Surrogate-model predictions

Formula & Functional & Remark & Work of separation [J m-2] \\
\hline
MnPt(101)/TaSb$_{2}$(20-1) junction & surrogate r2SCAN+rVV10 & - & 2.23 \\
SiC(100) [F-43m]/Rh$_{2}$S$_{3}$(100) junction & surrogate r2SCAN+rVV10 & - & 3.4 \\
Fm-3m Fe3Al(100) on Fm-3m Pt(111) & surrogate r2SCAN+rVV10 & - & 5.01 \\
Ag(111) on LaPO4(001) (monazite structure) & surrogate r2SCAN+rVV10 & this method failed a lab check: a work of adhesion's change between two substrates & 0.59 \\
P42/mnm MoO2(100) on P63/mmc Ti2AlC(0001) & surrogate r2SCAN+rVV10 & - & 4.34 \\
SrAg$_{5}$(0001)/UO$_{2}$F$_{2}$(0001) junction & surrogate r2SCAN+rVV10 & this method failed a lab check: work of separation & 1.2 \\
NbTe$_{4}$(111)/Re(0001) junction & surrogate r2SCAN+rVV10 & - & 2.34 \\
P-3m1 NiTe2(0001) on Fm-3m Pd(100) & surrogate r2SCAN+rVV10 & - & 2.42 \\
NbRh$_{3}$(100)/CoS$_{2}$(100) junction & surrogate r2SCAN+rVV10 & - & 3.37 \\
Ca$_{3}$SiO(001)/K$_{2}$PdCl$_{6}$(110) junction & surrogate r2SCAN+rVV10 & - & 2.04 \\
Tm(0001)/Mo$_{2}$C(010) junction & surrogate r2SCAN+rVV10 & - & 4.15 \\
Sc$_{5}$Ge$_{3}$(10-10)/Pt$_{2}$Si(112) junction & surrogate r2SCAN+rVV10 & - & 3.41 \\
TbHg(111)/Ti$_{2}$AlC(0001) junction & surrogate r2SCAN+rVV10 & - & 3.03 \\
Fm-3m PrH2(111) on R3c Ag3AsS3(11-20) & surrogate r2SCAN+rVV10 & this method failed a lab check: work of separation & 1.49 \\
Ce(001) deposited on Si$_{2}$N$_{2}$O(110) & surrogate r2SCAN+rVV10 & this method failed its lab check & 2.52 \\
WSi$_{2}$(110)/TiSi$_{2}$(021) [Cmcm] junction & surrogate r2SCAN+rVV10 & - & 2.84 \\
LaMg$_{2}$(110)/Sn(100) junction & surrogate r2SCAN+rVV10 & - & 2.06 \\
trigonal SiO$_{2}$(01-11)/Ba$_{2}$ZrS$_{4}$(001) junction & surrogate r2SCAN+rVV10 & - & 1.46 \\
HfRu(110)/MgPd(110) junction & surrogate r2SCAN+rVV10 & - & 3.89 \\
Bi$_{2}$S$_{3}$(100)/MoO$_{3}$(100) junction & surrogate r2SCAN+rVV10 & - & 0.24 \\
Sb(0001) deposited on TiAl-terminated Ti$_{3}$AlC(111) & surrogate r2SCAN+rVV10 & this method has passed no lab check, and failed one on pairs that react & 1.89 \\
RbErS$_{2}$(10-14)/AlSb(110) junction & surrogate r2SCAN+rVV10 & - & 0.5 \\
C2/m CoGe(001) on Fd-3m HfMo2(100) & surrogate r2SCAN+rVV10 & - & 4.91 \\
P4/mbm Hf3Ge2(100) on Fm-3m ScN(100) & surrogate r2SCAN+rVV10 & this method failed a lab check: work of separation & 1.99 \\
YB$_{2}$(10-10)/Mo$_{2}$C(010) junction & surrogate r2SCAN+rVV10 & - & 5.44 \\
cubic PbTiO$_{3}$(110)/NaRhO$_{2}$(0001) junction & surrogate r2SCAN+rVV10 & - & 1.03 \\
YB$_{12}$(110)/cubic CuI(110) junction & surrogate r2SCAN+rVV10 & this method failed a lab check: work of separation & 1.3 \\
Ni$_{3}$P(110)/NaScO$_{2}$(10-14) junction & surrogate r2SCAN+rVV10 & this method failed a lab check: work of separation & 0.85 \\
PdCoO$_{2}$(01-15)/BaS$_{3}$(100) junction & surrogate r2SCAN+rVV10 & this method failed a lab check: work of separation & 1.5 \\
V(110)/PtGe$_{2}$(101) junction & surrogate r2SCAN+rVV10 & - & 3.83 \\
TiSe$_{2}$(0001)/NiAl(110) junction & surrogate r2SCAN+rVV10 & - & 0.85 \\
Mo$_{2}$GaC(0001)/NdGa$_{2}$(0001) junction & surrogate r2SCAN+rVV10 & - & 3.74 \\